# Approximate values from a learned model for real and hypothetical materials (not first-principles results)

compound, theory, remark, static dielectric constant
"a-Si-N (28 at.% N, balance Si, 2.525 g/cm3)", ML-r2SCAN meta-GGA, a learned potential made the glass, 14.7
amorphous La40Hf38Ti22 oxide, ML-r2SCAN meta-GGA, a learned potential made the glass, 22.5
a-Sb0.06Se0.82S0.12, ML-r2SCAN meta-GGA, a learned potential made the glass, 9.2
amorphous Y50Lu21Zr19Ti10 oxide, ML-r2SCAN meta-GGA, a learned potential made the glass, 19.6
"amorphous silicon boron oxynitride (B/(Si+B) = 0.24, N/(N+O) = 0.7)", ML-r2SCAN meta-GGA, a learned potential made the glass, 6.63
a-Ge0.63Te0.19S0.18, ML-r2SCAN meta-GGA, a learned potential made the glass, 25.1
amorphous Ta48Fe40Hf12 oxide, ML-r2SCAN meta-GGA, a learned potential made the glass, 17.7
amorphous Ge28Sb23As9Se40, ML-r2SCAN meta-GGA, a learned potential made the glass, 22.1
amorphous Hf57Lu18Al17Ta8 oxide, ML-r2SCAN meta-GGA, a learned potential made the glass, 16.8
"amorphous hafnium aluminum oxynitride (Al/(Hf+Al) = 0.1, N/(N+O) = 0.17)", ML-r2SCAN meta-GGA, a learned potential made the glass, 20.3
a-Ge0.15Sb0.14Se0.71, ML-r2SCAN meta-GGA, a learned potential made the glass, 12.4
amorphous C32H21Sr47 at 2.349 g/cm³, ML-r2SCAN meta-GGA, a learned potential made the glass, 13.9